# Learned estimates of DFT results for materials that may not exist (not first-principles results)

* (0001)-oriented Pd5SiSb surface (P6_3cm): ML-r2SCAN surface energy 1.3 J/m²
* (02-21)-oriented Sr2LaSbO6 surface (R-3): ML-r2SCAN surface energy 1.1 J/m²
* (0001)-oriented Ti2RuO surface (P-6m2): ML-r²SCAN+rVV10 surface energy 1.9 J/m²
* (210)-oriented CoNiCuGe surface (F-43m): ML-r2SCAN surface energy 1.8 J/m²
* Hf2Sc (I4/mcm), (100) surface: ML-r2SCAN surface energy 1.7 J/m²
* (100)-oriented Ca3Si4O12 surface (Im-3): ML-r2SCAN surface energy 0.9 J/m²
* InLa3N2 (P63/mmc), (0001) surface: ML-LDA surface energy 1.0 J/m²
* (010)-oriented Ba2AuN surface (Cmcm): ML-r2SCAN surface energy 0.3 J/m²
* (001)-oriented C16H18N2O3 surface (P2_1): ML-r2SCAN surface energy 0.1 J/m²
* (10-11)-oriented MoSiC2 surface (P6_3mc): ML-r2SCAN surface energy 2.3 J/m²
* (100)-oriented Rh4Ru6CdAl5 surface (Pm): ML-PBEsol surface energy 2.1 J/m²
* (010)-oriented Sc5Sn2S3 surface (Cmmm): ML-r2SCAN surface energy 0.6 J/m²
* (112)-oriented Mg3Ir2In2 surface (Cmcm): ML-r2SCAN surface energy 1.1 J/m²
* (11-1)-oriented FeHC5O4 surface (C2/m): ML-r2SCAN surface energy 0.2 J/m²
* (0001)-oriented PrAg3Se3 surface (P-31m): ML-r²SCAN+rVV10 surface energy 0.4 J/m²
* (120)-oriented YHfB4 surface (Pbam): ML-r2SCAN surface energy 2.4 J/m²